These calculated values have been blurred a little, so none is exact

monoclinic HfO2 (P21/c), Mg_Hf-Sr_Hf complex / approximate HSE06 (remark: the host may rearrange around Mg_Hf–Sr_Hf(-2); Mg_Hf–Sr_Hf(-4) may not be converged) / location of ε(-2/-4) above the valence band edge 2.1 eV